Rough figures, taken from calculations and perturbed at random

Task: estimate the approximate r2SCAN result for substitutional Mg on the Rh sublattice diffusing with a Rh vacancy in Rh (fcc).
Answer: rate-limiting migration barrier (in all three dimensions) 1.44 eV

Task: estimate the approximate HSE06 result for a Ge_Al substitution next to a nitrogen interstitial in wurtzite AlN (remark: the host may rearrange around Ge_Al–N_i(-4); Ge_Al–N_i(-4) may not be converged).
Answer: transition level above valence band (-2/-4) 5.47 eV

Task: estimate the approximate HSE06 result for S on the O sublattice and the Zr_Hf substitutional defect side by side in monoclinic HfO2 [P21/c].
Answer: binding energy (positive if they attract) (S_O(+4) + Zr_Hf(0) → S_O–Zr_Hf(+4)) -0.56 eV

Q: What does approximate HSE06 give for the P_Si substitutional defect next to an empty C lattice site in 4H-SiC?
A: The binding energy in the neutral charge state is 2.19 eV.